Rough figures, taken from calculations and perturbed at random.

For the bulk-to-interface segregation energy ΔE<sub>seg</sub> (GaN bulk reference) for Sn replacing Al or Ga at the interface of AlN grown on GaN(0001) (2.85 × 10¹⁴ atoms per square centimeter), the approximate DFT (r2SCAN) value is about 0.2 eV.
Turning to selenium substituted for nitrogen at the interface of In<sub>0.25</sub>Ga<sub>0.75</sub>N grown on GaN(0001) (2.85 × 10¹⁴ atoms per square centimeter), the approximate DFT (r2SCAN) bulk-to-interface segregation energy ΔE<sub>seg</sub> (GaN bulk reference) amounts to about -0.5 eV.
If approximate DFT (r2SCAN) is used for Fe in place of Ga or In at the interface of In0.25Ga0.75N on GaN(0001) (2.85×10¹⁴ per cm²) (remark: a nearly equal site gives another shift), the resulting bulk-to-interface segregation energy ΔE<sub>seg</sub> (In<sub>0.25</sub>Ga<sub>0.75</sub>N bulk reference) is about 0.0 eV.
What does approximate DFT (r2SCAN) give for the bulk-to-interface segregation energy ΔE<sub>seg</sub> (Si<sub>0.5</sub>Ge<sub>0.5</sub> bulk reference) of Pb_Ge or Pb_Si at the Si<sub>0.5</sub>Ge<sub>0.5</sub>/Si(110) interface (0.6 × 10¹⁴ atoms per square centimeter) (remark: the alloy is an ordered stand-in)? 0.0 eV.
The approximate hybrid DFT (HSE06) result for the dopant segregation energy (interface minus Si bulk) of Sb_Ge or Sb_Si at the Si<sub>0.75</sub>Ge<sub>0.25</sub>/Si(001) interface (1.69 × 10¹⁴ atoms per square centimeter) (remark: the alloy is an ordered stand-in) is -0.02 eV.
Note that the approximate DFT (r2SCAN) dopant segregation energy (interface minus Si bulk) for H as an interstitial at the interface of Ge on Si(001) (1.69×10¹⁴ per cm²) is -0.04 eV.
For the bulk-to-interface segregation energy ΔE<sub>seg</sub> (GaN bulk reference) for arsenic substituted for nitrogen at the interface of AlN grown on GaN(0001) (0.71 × 10¹⁴ atoms per square centimeter), the approximate DFT (r2SCAN) value is 0.01 eV.
[approximate DFT (r2SCAN)] The bulk-to-interface segregation energy ΔE<sub>seg</sub> (In<sub>0.25</sub>Ga<sub>0.75</sub>N bulk reference) for interstitial H at the In<sub>0.25</sub>Ga<sub>0.75</sub>N/GaN(0001) interface (0.95 × 10¹⁴ atoms per square centimeter) is -0.07 eV.
